orthorhombic Pt$_{2}$GeSi (101) surface (space group Pmma) / ML-r2SCAN meta-GGA / electron work function: 4.94 eV
Hg0.125Mg0.875S/In0.4375Ga0.5625As on Ge(110) / ML-HSE06 + SOC (remark: this method failed a lab check) / valence band offset of Hg$_{0.125}$Mg$_{0.875}$S with respect to In$_{0.4375}$Ga$_{0.5625}$As: -2.25 eV
P4$_{2}$/nmc HfO$_{2}$ (001) covered by I4/mcm W$_{5}$Si$_{3}$ (100) / ML-r2SCAN+rVV10 (remark: this method failed a lab check) / interfacial work of separation: 1.44 J/m^2
orthorhombic PtSr$_{2}$H$_{6}$ (space group Cmce), temperature: 300 / ML-r2SCAN meta-GGA / isotopically pure average lattice thermal conductivity at 300 K (r2SCAN, BTE): 4.1 W m-1 K-1
Fm-3m PbSe(100) on P63/mmc AgAlO2(10-10) / ML-r2SCAN+rVV10 with HSE06 band edges / valence band offset of PbSe with respect to AgAlO$_{2}$: 2.00 eV
tetragonal BiSbAs$_{3}$P$_{3}$S$_{2}$ (space group P4$_{2}$/mcm) / ML-r2SCAN meta-GGA / bulk resistivity at room temperature: 53 μΩ-cm
PdAl3 (space group P21/m), (001) surface / ML-r2SCAN meta-GGA / surface formation energy: 1.06 J/m^2
orthorhombic Fe$_{3}$ZrTh$_{2}$F$_{18}$ (010) surface (space group Amm2), from the bulk band edges / ML-HSE06 hybrid DFT / VBM depth below vacuum: 6.09 eV
Tl3SbSe3 (space group P213), Tl and Sb on each other's sites, charge: 0 / ML-r2SCAN+rVV10 / energy cost of swapping two nearby atoms: 0.64 eV
triclinic CrGeVO$_{6}$ (space group P1), O$_\text{i}$ / ML-HSE06 hybrid DFT (remark: further charges may be stable) / transition level ε(0/1+) measured from the VBM: 0.99 eV
tetragonal LiPN$_{2}$ (space group I-42d) / ML-r2SCAN meta-GGA / formation energy: -0.96 eV atom⁻¹
ZnS$_{0.0625}$Te$_{0.9375}$/In$_{0.6875}$Al$_{0.3125}$As, coherently strained to (001)-oriented InP / ML-HSE06 + SOC (remark: this method failed a lab check) / valence band offset of ZnS$_{0.0625}$Te$_{0.9375}$ with respect to In$_{0.6875}$Al$_{0.3125}$As: 0.16 eV